Within ML-r2SCAN+rVV10 with HSE06 band edges, a Cmcm ScSi (010) contact on F-43m ZnSe (110) (remark: this method failed a lab check) is found to have an electron Schottky barrier of 0.73 eV. Within ML-r2SCAN+rVV10 with HSE06 band edges, a Pmmn TaNi3 (001) contact on Fm-3m BaO (100) (remark: this method failed a lab check) is found to have an electron Schottky barrier of 0.27 eV. Fm-3m TiN(100) on P-3m1 CaMg2Sb2(0001) was studied in ML-r2SCAN+rVV10 with HSE06 band edges (remark: this method failed a lab check), where its electron Schottky barrier equals 0.56 eV. Within ML-r2SCAN+rVV10 with HSE06 band edges, a Pnnm NiSb2 (010) contact on R-3 CaSnO3 (10-14) (remark: this method failed a lab check) is found to have an electron Schottky barrier of 1.17 eV. Within ML-r2SCAN+rVV10 with HSE06 band edges, Fm-3m ZrN(100) on C2/c ZnSiO3(110), fit 2 (remark: this method failed a lab check) is found to have an electron Schottky barrier of 1.22 eV. P63/mmc Ti3Al(10-10) on F-43m SiC(110) was studied in ML-r2SCAN+rVV10 with HSE06 band edges (remark: this method failed a lab check), where its electron Schottky barrier equals 0.43 eV. a P2_13 CoSi (110) contact on I-42m Zr3GeO8 (001) was studied in ML-r2SCAN+rVV10 with HSE06 band edges (remark: this method failed a lab check), where its electron Schottky barrier equals 1.33 eV. Within ML-r2SCAN+rVV10 with HSE06 band edges, P63/mcm Zr5Si3(10-10) on F-43m GaSb(110) (remark: this method failed a lab check) is found to have an electron Schottky barrier of 0.52 eV. Within ML-r2SCAN+rVV10 with HSE06 band edges, a Fm-3m Cu (111) contact on Fd-3m CoAl2O4 (100) (remark: this method failed a lab check) is found to have an electron Schottky barrier of 2.80 eV. a Fm-3m Cu (110) contact on P4_2/mbc SeO2 (100) was studied in ML-r2SCAN+rVV10 with HSE06 band edges (remark: this method failed a lab check), where its electron Schottky barrier equals 1.55 eV. R-3m PdCoO2(01-12) on P213 RuSi(100), fit 2 was studied in ML-r2SCAN+rVV10 with HSE06 band edges (remark: this method failed a lab check), where its electron Schottky barrier equals 0.42 eV. Within ML-r2SCAN+rVV10 with HSE06 band edges, a P6_3/mcm Hf5Ge3 (10-10) contact on P6_3/mmc MoTe2 (0001) (remark: this method failed a lab check) is found to have an electron Schottky barrier of 0.36 eV. a P4/mmm CoPt (100) contact on F-43m CdSe (110) was studied in ML-r2SCAN+rVV10 with HSE06 band edges (remark: this method failed a lab check), where its electron Schottky barrier equals -0.10 eV. R-3m SrSn2As2(0001) on Fdd2 Au2O3(010), fit 2 was studied in ML-r2SCAN+rVV10 with HSE06 band edges (remark: this method failed a lab check), where its electron Schottky barrier equals 1.10 eV. a Pm-3m ScPd3 (111) contact on I-42d AgInTe2 (110) was studied in ML-r2SCAN+rVV10 with HSE06 band edges (remark: this method failed a lab check), where its electron Schottky barrier equals 0.01 eV. Within ML-r2SCAN+rVV10 with HSE06 band edges, an Im-3m Nb (110) contact on P-4m2 InGaSb2 (112) [zincblende (110)] (remark: this method failed a lab check) is found to have an electron Schottky barrier of -0.10 eV. Within ML-r2SCAN+rVV10 with HSE06 band edges, a Cmcm CaAg (010) contact on P4_2/mnm FeF2 (001) (remark: this method failed a lab check) is found to have an electron Schottky barrier of 1.33 eV. Im-3m Ta(110) on R-3m Bi2Te3(0001) was studied in ML-r2SCAN+rVV10 with HSE06 band edges (remark: this method failed a lab check), where its electron Schottky barrier equals -0.62 eV. Pnma NiGe(011) on P42/mnm TiO2(100) was studied in ML-r2SCAN+rVV10 with HSE06 band edges (remark: this method failed a lab check), where its electron Schottky barrier equals 0.41 eV. Within ML-r2SCAN+rVV10 with HSE06 band edges, a Pm-3m BaMoO3 (100) contact on Fm-3m NaCl (100) (remark: this method failed a lab check) is found to have an electron Schottky barrier of 2.35 eV. Within ML-r2SCAN+rVV10 with HSE06 band edges, P4/mmm TiAl(110) on C2/m Sc2Si2O7(110) (remark: this method failed a lab check) is found to have an electron Schottky barrier of 1.35 eV. Within ML-r2SCAN+rVV10 with HSE06 band edges, a Pm-3m LaZn (110) contact on I-42m Ag2ZnSnS4 (103) (remark: this method failed a lab check) is found to have an electron Schottky barrier of 0.16 eV. Within ML-r2SCAN+rVV10 with HSE06 band edges, a Pm-3m TiRu (100) contact on C2/m Lu2Si2O7 (110) (remark: this method failed a lab check) is found to have an electron Schottky barrier of 1.63 eV. Within ML-r2SCAN+rVV10 with HSE06 band edges, a Pnma Ni2Si (001) contact on I4_1/a HfGeO4 (001) (remark: this method failed a lab check) is found to have an electron Schottky barrier of 1.53 eV. a Fm-3m ScAs (100) contact on I4/mmm BaO2 (001) was studied in ML-r2SCAN+rVV10 with HSE06 band edges (remark: this method failed a lab check), where its electron Schottky barrier equals 1.75 eV. a Pm-3m TiTc (111) contact on Fd-3m Lu2Sn2O7 (110) was studied in ML-r2SCAN+rVV10 with HSE06 band edges (remark: this method failed a lab check), where its electron Schottky barrier equals 0.89 eV. Within ML-r2SCAN+rVV10 with HSE06 band edges, a Fm-3m Co (100) contact on C2/c BiVO4 (010) (remark: this method failed a lab check) is found to have an electron Schottky barrier of 0.40 eV. Within ML-r2SCAN+rVV10 with HSE06 band edges, P6/mmm BaAg5(11-21) on F-43m ZnS(110) (remark: this method failed a lab check) is found to have an electron Schottky barrier of 1.49 eV. a Fm-3m Cu (110) contact on Pnma PbBr2 (001) was studied in ML-r2SCAN+rVV10 with HSE06 band edges (remark: this method failed a lab check), where its electron Schottky barrier equals 0.76 eV. Fm-3m Al(100) on R-3m CdCl2(0001), fit 2 was studied in ML-r2SCAN+rVV10 with HSE06 band edges (remark: this method failed a lab check), where its electron Schottky barrier equals 0.46 eV. Within ML-r2SCAN+rVV10 with HSE06 band edges, a P4_2/mnm TaO2 (110) contact on Fd-3m MgRh2O4 (100) (remark: this method failed a lab check) is found to have an electron Schottky barrier of 1.77 eV. a Fm-3m ZrC (100) contact on P31c Si3N4 (10-10), fit 2 was studied in ML-r2SCAN+rVV10 with HSE06 band edges (remark: this method failed a lab check), where its electron Schottky barrier equals 4.23 eV.